# Approximate values from a learned model (not calculations)

compound  symmetry  system  theory  formation energy of a close antisite pair [eV]
Fe24N11  I4/mmm  N and Fe on each other's sites, charge: 0  ML-DFT (r2SCAN)  4.62
CrNb14N15  P-62m  Nb and Cr on each other's sites, charge: 0  ML-DFT (r2SCAN)  0.27
Y8PTe3Se3  R-3m  Se and Y on each other's sites, charge: 0  ML-r2SCAN+rVV10  5.73
Al3Ir  Pm-3m  Al and Ir on each other's sites, charge: 0  ML-DFT (r2SCAN)  1.53
VB  Pnma  B and V on each other's sites, charge: 0  ML-DFT (r2SCAN)  8.73
Cu4BrNO8F2  C2/c  F and O on each other's sites, charge: 0  ML-DFT (r2SCAN)  1.29
Fe2CdSn  Fm-3m  Cd and Sn on each other's sites, charge: 0  ML-DFT (r2SCAN)  0.10
LaScSe3  Pnma  Sc and La on each other's sites, charge: 0  ML-DFT (r2SCAN)  2.34
ScGaTe3  Cmc2_1  Ga and Sc on each other's sites, charge: 0  ML-DFT (r2SCAN)  1.21
HfV15FeSi12  P-31c  Si and Fe on each other's sites, charge: 0  ML-DFT (r2SCAN)  1.40
SnMnO2  C2/m  Sn and Mn on each other's sites, charge: 0  ML-r2SCAN+U  1.03
NiSi  Pnma  Ni and Si on each other's sites, charge: 0  ML-DFT (r2SCAN)  2.65
Zr2AuC  Cmcm  Au and Zr on each other's sites, charge: 0  ML-DFT (r2SCAN)  3.42
CoIrGaAl  F-43m  Co and Ir on each other's sites, charge: 0  ML-DFT (r2SCAN)  -0.01
HfCo  Pm-3m  Co and Hf on each other's sites, charge: 0  ML-DFT (r2SCAN)  3.56
SrCaSn  Pnma  Ca and Sr on each other's sites, charge: 0  ML-DFT (r2SCAN)  0.36
Mg2Zr3Sb3  P6_3/mcm  Sb and Zr on each other's sites, charge: 0  ML-r2SCAN+rVV10  2.86
Zr2TiGe2  P4/mbm  Zr and Ti on each other's sites, charge: 0  ML-DFT (r2SCAN)  0.70
Cu2ZrS3  C2/m  Cu and Zr on each other's sites, charge: 0  ML-r2SCAN+rVV10  1.89
PrNiZn  P-62m  Ni and Pr on each other's sites, charge: 0  ML-DFT (r2SCAN)  2.79
NbGaAs2Os2  C2/m  Os and Nb on each other's sites, charge: 0  ML-DFT (r2SCAN)  1.55
Ca6YIn(BO3)6  R-3  Ca and Y on each other's sites, charge: 0  ML-DFT (r2SCAN)  0.63
Na4CuAgP2  C2/m  Ag and Cu on each other's sites, charge: 0  ML-DFT (r2SCAN)  0.32
TaO(AsO4)  P2_12_12_1  As and Ta on each other's sites, charge: 0  ML-DFT (r2SCAN)  1.83
Y6IrO12  R-3  Y and Ir on each other's sites, charge: 0  ML-DFT (r2SCAN)  2.54
Mg2PN3  Cmc2_1  N and P on each other's sites, charge: 0  ML-DFT (r2SCAN)  9.60
B2V4O13  P2_1/c  B and V on each other's sites, charge: 0  ML-r2SCAN+U  1.68
Mg2ZrN2  Immm  Mg and Zr on each other's sites, charge: 0  ML-DFT (r2SCAN)  0.73
La2Mg12Al5  R-3m  Al and Mg on each other's sites, charge: 0  ML-DFT (r2SCAN)  0.02
Sc3SbO6  R-3  Sb and Sc on each other's sites, charge: 0  ML-DFT (r2SCAN)  0.94
Hf7Fe2Sb3  I4/m  Fe and Sb on each other's sites, charge: 0  ML-DFT (r2SCAN)  2.00
Y2Ti3Si5  Ibam  Ti and Si on each other's sites, charge: 0  ML-DFT (r2SCAN)  2.44